Estimates for ideal, clean interfaces

estimated r2SCAN+rVV10 run on orthorhombic ZrGe₂(010)/cubic YbHg(111) finished: interfacial work of separation = 2 J/m^2
estimated r2SCAN+rVV10 run on cubic ScPt(110)/tetragonal Cu₂ZnSiTe₄(110) (remark: this method failed a lab check: work of separation) finished: interfacial work of separation = 1.3 J/m^2